Machine-learning estimates, not calculations

a Ta5B6(010)/SiC2N4(110) junction was studied in ML-estimated r2SCAN+rVV10 (remark: this method failed a lab check: work of separation), where its work of separation equals 0.82 J m-2.

a BaPd(010)/Pt3Ge(211) junction was studied in ML-estimated r2SCAN+rVV10, where its work of separation equals 2.42 J m-2.

a Rh(100)/Sm(0001) junction was studied in ML-estimated r2SCAN+rVV10, where its work of separation equals 4.69 J m-2.

Within ML-estimated r2SCAN+rVV10, a SrSn2As2(0001)/Nb3Sn(111) junction is found to have a work of separation of 2.15 J m-2.

Within ML-estimated r2SCAN+rVV10, a Mo3Te4(10-11)/Nb(110) junction is found to have a work of separation of 2.24 J m-2.

Within ML-estimated r2SCAN+rVV10, a KAuO2(001)/Sr2ZnN2(001) junction is found to have a work of separation of 0.2 J m-2.

Ru(0001) on a fluorite-structured CeO2(110) substrate was studied in ML-estimated r2SCAN+rVV10 (remark: this method failed a lab check: a work of adhesion's change between two substrates), where its work of separation equals 1.86 J m-2.

Within ML-estimated r2SCAN+rVV10, a LaGa2(0001)/CoGa3(111) junction is found to have a work of separation of 2.58 J m-2.

Within ML-estimated r2SCAN+rVV10, a Ti6O(10-10)/FePd(101) junction is found to have a work of separation of 4.06 J m-2.

a Sb(01-15)/Mo2C(010) junction was studied in ML-estimated r2SCAN+rVV10, where its work of separation equals 2.42 J m-2.

Within ML-estimated r2SCAN+rVV10, a PtTe(0001)/hexagonal NbN(10-12) junction is found to have a work of separation of 2.12 J m-2.

a Ni(100)/HfB2(11-20) junction was studied in ML-estimated r2SCAN+rVV10, where its work of separation equals 4.34 J m-2.

P63/mmc Cd(10-10) on Fm-3m YSe(100) was studied in ML-estimated r2SCAN+rVV10, where its work of separation equals 1.03 J m-2.

P4/mbm Nb3B2(111) on Pnma PtGe(101) was studied in ML-estimated r2SCAN+rVV10, where its work of separation equals 3.81 J m-2.

a LiPd(0001)/AlF3(10-11) junction was studied in ML-estimated r2SCAN+rVV10 (remark: this method failed a lab check: work of separation), where its work of separation equals 1.95 J m-2.

Ba(110) on an aluminium diboride-structured MgB2(10−11) substrate was studied in ML-estimated r2SCAN+rVV10 (remark: this method has passed no lab check, and failed one on pairs that react), where its work of separation equals 1.57 J m-2.